| Crystal | Space group | Functional | Lowest volume plasmon energy E_p [eV] |
|---|---|---|---|
| Mg4Ag3Bi | R-3m | ML-r²SCAN | 10.3 |
| YNi4Ir8 | I4/mmm | ML-r²SCAN | 17.8 |
| MgTiV2 | P4/mmm | ML-r²SCAN | 14.1 |
| ScTiMnB4Ru | R3m | ML-r²SCAN | 20.9 |
| Hf3Pt2AgAl3 | P-62m | ML-r²SCAN | 16.3 |
| ORhPdIn | P-3m1 | ML-r²SCAN | 11.4 |
| ReGe2Ir2Os6 | Amm2 | ML-r²SCAN | 20.8 |
| La3Cu2Ag | P-3m1 | ML-r²SCAN | 11.0 |